Output of a DFT surrogate for possibly hypothetical materials (not first-principles results).

We ran ML-r2SCAN, quasi-harmonic to first order on ZrHfSi2 (#31) and found that its r2SCAN-calculated average linear thermal expansivity at T = 300 K is 7.5 ppm/K.

When a-Si0.82Sr0.18O1.82 is calculated with ML-r2SCAN+rVV10 (remark: a learned potential made the glass), the modulus of elasticity is 62 GPa.

We ran ML-DFT (r2SCAN) on Pt7Rh2Sr3 (#65) and found that its ω_p is 3.60 eV.

When a hexagonal GaN(10-10)/monoclinic ScAl3N4(010) [wurtzite (11-20)] junction is calculated with ML-r2SCAN+rVV10 (remark: this method failed a lab check), the work of separation per unit area is 3.36 J/m².

We ran ML-r2SCAN, quasi-harmonic to first order on Ga5Ti2Ge (#88) and found that its r2SCAN-calculated average linear thermal expansivity at T = 300 K is 13.4 ppm/K.

We ran ML-r2SCAN+rVV10 on Nb6TeSe2 (#12) and found that its heat of formation is -0.48 eV atom⁻¹.

When a cubic SiGe(110)/tetragonal Bi2OS2(001) junction is calculated with ML-r2SCAN+rVV10 (remark: this method failed a lab check), the work of separation per unit area is 0.97 J/m².

When Sn2ZnCa (#12) is calculated with ML-PBEsol + spin-orbit coupling, the intrinsic resistivity at 300 K is 42.9 μΩ cm.

When RuAl(110) on SnO2(110) (rutile structure) is calculated with ML-r2SCAN+rVV10 with HSE06 band edges, the electron Schottky barrier is -0.24 eV.

When the (110) face of AlCaBa2 (#44) is calculated with ML-DFT (r2SCAN), the electron work function is 2.27 eV.

When C8H6ClNO4 (P-1) is calculated with ML-r2SCAN+rVV10, the conduction-band effective mass is 6.7 m_0.

When amorphous SiO2/HfO2 with an oxide layer of 50% Dy and 50% Mo is calculated with ML-DFT (r2SCAN) (remark: a learned potential made the glass; this method failed a lab check; the HfO2 is largely crystalline), the V_t shift is -0.237 V.

We ran ML-r2SCAN+rVV10 with HSE06 band edges on fcc Al(110) on top of monoclinic ZrO2(110) (remark: this method failed a lab check) and found that its electron Schottky barrier is 0.87 eV.

We ran ML-hybrid DFT (HSE06) on mercury-site holmium in ZnCdHg2S4 (#121) (remark: further charges may be stable; 4f levels left out) and found that its donor level (+/0) above E_v is 1.36 eV.

We ran ML-DFT-PBEsol on the (20-3) face of Bi5Au4Mg (#12) and found that its surface energy per unit area is 0.51 J/m².

When Pm-3m Ni3Si(100) on P4mm BaTiO3(110) is calculated with ML-r2SCAN+rVV10 (remark: this method failed a lab check), the work of separation per unit area is 1.71 J/m².

When a-Hf0.62Mg0.21Zr0.17O1.79 is calculated with ML-r2SCAN+rVV10 (remark: a learned potential made the glass), the modulus of elasticity is 145 GPa.

When Sc6YCa5 (#12) is calculated with ML-r2SCAN+rVV10, the K_0 is 31.8 GPa.

When bismuth(III) sulfate (Bi2(SO4)3) (#148) is calculated with ML-DFT (r2SCAN), the conduction-band effective mass is 2.24 m_0.

When the (100) face of ZnAgPtMn (#99) is calculated with ML-DFT (r2SCAN), the surface energy per unit area is 1.48 J/m².

When Al2Mg2BaN4 (#71) (300 K) is calculated with ML-DFT (r2SCAN), the κ_L (isotopically pure) is 12.0 W m⁻¹ K⁻¹.

When a rhombohedral Al2O3(01-12)/trigonal La2O2Se(0001) junction is calculated with ML-r2SCAN+rVV10 (remark: this method failed a lab check), the work of separation per unit area is 1.59 J/m².

We ran ML-r2SCAN+rVV10 on AgMg(110)/YF3(111) (remark: this method failed a lab check) and found that its interface separation energy is 0.76 J/m².

When antisite lanthanum on the copper sublattice in Cu3LaO6 (#14) is calculated with ML-DD-RSH-CAM (remark: further charges may be stable), the donor level (+/0) above E_v is 1.18 eV.

We ran ML-r2SCAN+U on the (010) face of CuV2Ca6S9 (#29) and found that its valence band maximum below the vacuum level is 3.93 eV.

We ran ML-r2SCAN+rVV10 with HSE06 band edges on pyrochlore Gd2Sn2O7(110) grown on hexagonal CuI(11-20) (remark: 4f levels left out) and found that its valence band offset ΔE_v (positive if lower in CuI) is -2.43 eV.

When a cubic Ca(110)/tetragonal Cu2S(101) junction is calculated with ML-r2SCAN+rVV10 (remark: this method failed a lab check), the work of separation per unit area is 2.17 J/m².

When NbC(100)/monolayer GaTe is calculated with ML-r2SCAN+rVV10, the unrelaxed work of separation W_sep is 0.52 J/m².

When Co7Al (R3m) is calculated with ML-DFT (r2SCAN), the heat of formation is -0.08 eV atom⁻¹.

We ran ML-DFT (r2SCAN) on the (0001) face of Y2Al2CoGe2Pt2 (#156) and found that its electron work function is 3.79 eV.

We ran ML-r2SCAN+rVV10 on germanium(IV) sulfide (GeS2) (#58) and found that its hole eff. mass is 1.04 m_0.

We ran ML-hybrid DFT (HSE06) on Ni4YO(BO3)3 (Cm) and found that its electronic dielectric constant is 3.46.